Estimated by a model fitted to DFT

estimated r²SCAN+rVV10 run on NbSb2(10-1) [C2/m]/CoPt(100) [P4/mmm] finished: interface separation energy = 3.03 J m⁻²
estimated r²SCAN+rVV10 run on HfSi(210) [Pnma]/SiO2(001) [P43212] (remark: this method failed a lab check: work of separation) finished: interface separation energy = 2.29 J m⁻²
estimated r²SCAN+rVV10 run on Pbam Ti9Se2(010) on Pm-3m ScRh3(100) finished: interface separation energy = 4.01 J m⁻²
estimated r²SCAN+rVV10 run on Zr9S2(001) [I41/amd]/Pb(100) [Fm-3m] finished: interface separation energy = 2.5 J m⁻²
estimated r²SCAN+rVV10 run on Pnma CoB(210) on I4mm BaSrTi2O6(110) [perovskite (100)] (remark: this method failed a lab check: work of separation) finished: interface separation energy = 1.57 J m⁻²
estimated r²SCAN+rVV10 run on NiAs(10-10) [P63/mmc]/KH(100) [Fm-3m] (remark: this method failed a lab check: work of separation) finished: interface separation energy = 0.39 J m⁻²
estimated r²SCAN+rVV10 run on P63/mmc Zr2InN(0001) on Pm-3m BaSnO3(110) (remark: this method failed a lab check: work of separation) finished: interface separation energy = 3.96 J m⁻²
estimated r²SCAN+rVV10 run on Ga(010) on top of TiC(001) (remark: this method has passed no lab check, and failed one on pairs that react) finished: work of interfacial separation per unit area = 1.84 J m⁻²
estimated r²SCAN+rVV10 run on BaAg2(011) [Imma]/HgCdO2(11-1) [C2/m] (remark: this method failed a lab check: work of separation) finished: interface separation energy = 1.2 J m⁻²
estimated r²SCAN+rVV10 run on InF3(10-14) [R-3c]/Gd2Sn2O7(110) [Fd-3m] finished: interface separation energy = 2.02 J m⁻²
estimated r²SCAN+rVV10 run on P63/mmc Ti2AlN(0001) on P63/mcm Ti5Si3(10-10) finished: interface separation energy = 4.71 J m⁻²
estimated r²SCAN+rVV10 run on Zr(0001) on top of quartz-type SiO2(0001) (remark: this method failed a lab check: a work of adhesion's change between two substrates) finished: work of interfacial separation per unit area = 0.45 J m⁻²
estimated r²SCAN+rVV10 run on YRh2(110) [Fd-3m]/Gd2Sn2O7(110) [Fd-3m] (remark: this method failed a lab check: work of separation) finished: interface separation energy = 2.15 J m⁻²
estimated r²SCAN+rVV10 run on Nb2O5(100) [C2/c]/Al5C3N(0001) [P63/mmc] finished: interface separation energy = 1.35 J m⁻²
estimated r²SCAN+rVV10 run on TlCl(100) [Pm-3m]/Cu2GeS3(010) [Cc] finished: interface separation energy = 0.44 J m⁻²
estimated r²SCAN+rVV10 run on Co2FeAl(110) [Fm-3m]/AlAs(110) [F-43m] (remark: this method failed a lab check: work of separation) finished: interface separation energy = 2.26 J m⁻²